| compound | space group | functional | R at λ = 450 nm [%] |
|---|---|---|---|
| trigonal CuNiSn₂Y | P3m1, #156 | ML-r2SCAN meta-GGA | 47.3 |